Values estimated by a neural network.

Calculations on Mg2MoN5 (C2221) with ML-r²SCAN yield an energy of formation of -0.43 eV per atom.